Surrogate-model predictions

At the ML-estimated r2SCAN+rVV10 level, a cubic ScPt(111)/hexagonal Sr(10-11) stack shows an interface separation energy of 2.2 J m-2. At the ML-estimated r2SCAN+rVV10 level, a cubic RuSi(100)/tetragonal BaAu2O4(112) stack shows an interface separation energy of 3.3 J m-2. At the ML-estimated r2SCAN+rVV10 level, a fcc Pt(100)/orthorhombic NiGe(001) stack shows an interface separation energy of 4.1 J m-2. At the ML-estimated r2SCAN+rVV10 level, P6/mmm YCu5(10-10) on I4/mcm Co2B(101) shows an interface separation energy of 3.5 J m-2. According to ML-estimated r2SCAN+rVV10, P63/mmc BaNiO3(10-10) on R-3c Cr2O3(0001) has an interface separation energy of 1.2 J m-2. At the ML-estimated r2SCAN+rVV10 level, P-6m2 WC(10-10) on I-42d AgAlSe2(110) (remark: this method failed a lab check: work of separation) shows an interface separation energy of 1.2 J m-2. According to ML-estimated r2SCAN+rVV10, a monoclinic Co2Al9(001)/orthorhombic LaAsTe(101) stack (remark: this method failed a lab check: work of separation) has an interface separation energy of 1 J m-2. According to ML-estimated r2SCAN+rVV10, Cu3Au(111) on HfO2(001) (baddeleyite structure) (remark: this method failed a lab check: a work of adhesion's change between two substrates) has a work of interfacial separation per unit area of 0.9 J m-2. At the ML-estimated r2SCAN+rVV10 level, a hexagonal WN(10-10)/tetragonal Ca4As2O(001) stack (remark: this method failed a lab check: work of separation) shows an interface separation energy of 0.9 J m-2. According to ML-estimated r2SCAN+rVV10, a hexagonal TiB2(10-11)/tetragonal ZnGeAs2(100) stack (remark: this method failed a lab check: work of separation) has an interface separation energy of 1.9 J m-2. According to ML-estimated r2SCAN+rVV10, a TaN(11-20) [P-6m2]/α-V2C(010) stack has an interface separation energy of 5.1 J m-2. At the ML-estimated r2SCAN+rVV10 level, P63/mcm Hf5Si3(10-10) on Pm-3m VIr3(110) shows an interface separation energy of 5.8 J m-2. At the ML-estimated r2SCAN+rVV10 level, the TiN(001)/brookite-structured TiO2(001) interface (remark: this method failed a lab check: a work of adhesion's change between two substrates) shows a work of interfacial separation per unit area of 1.4 J m-2. According to ML-estimated r2SCAN+rVV10, a cubic LaSe(100)/cubic ScSe(100) stack has an interface separation energy of 0.6 J m-2. According to ML-estimated r2SCAN+rVV10, the Tl(0001)/Cu2O(111) interface (remark: this method failed a lab check: a work of adhesion's change between two substrates) has a work of interfacial separation per unit area of 1.2 J m-2. According to ML-estimated r2SCAN+rVV10, P-3m1 MgO2H2(0001) on F-43m CuI(111)B has an interface separation energy of 0.2 J m-2.